Output of a DFT surrogate:

When Co2O6OsZn (R3) is calculated with ML-r2SCAN+U, the magnetisation is 0.13 T.